Surrogate-model predictions

WSe2 (tungsten(IV) selenide) (space group P63/mmc, No. 194), diffusion of interstitial fluorine, bulk 2H, singly positive; ML-estimated hybrid DFT (HSE06); migration barrier: 1.66 eV
CdTe (cadmium(II) telluride) (space group F-43m, No. 216), diffusion of interstitial tantalum, zinc-blende, net charge +4; ML-DFT (r2SCAN); migration barrier: 1.39 eV
zinc-blende gallium(III) phosphide (space group F-43m, No. 216), sulfur-zirconium pair (S_P–Zr_Ga); estimated hybrid DFT (HSE06); binding energy E_b (p-type limit, E_F = E_v, > 0 is attractive): -0.32 eV
indium gallium zinc oxide (InGaZnO4) (space group P2/m), complex of a B substitutional on Zn and a Sc substitutional on Zn, long-range-ordered alloy; ML-predicted hybrid DFT (HSE06); binding energy E_b (neutral pair from neutral constituents, > 0 is attractive): -0.11 eV
cubic boron monoarsenide (space group F-43m, No. 216), potassium-nitrogen pair (K_B–N_As); ML-estimated hybrid DFT (HSE06); binding energy E_b (p-type limit, E_F = E_v, > 0 is attractive): 1.99 eV
bixbyite In2O3 (space group Ia-3), Fe on In's site next to a vacancy of O; ML-hybrid DFT (HSE06); binding energy E_b (neutral pair from neutral constituents, > 0 is attractive): 1.43 eV
monoclinic gallia, arsenic-vacancy pair (As_Ga–V_Ga); estimated hybrid DFT (HSE06); binding energy E_b (As_Ga^+2 + V_Ga^-3 → (As_Ga–V_Ga)^-1, > 0 is attractive): 2.74 eV
diamond cubic Si (space group Fd-3m), interstitial N next to interstitial Si; surrogate hybrid DFT (HSE06); binding energy E_b (N_i^0 + Si_i^+1 → (N_i–Si_i)^+1, > 0 is attractive): 3.5 eV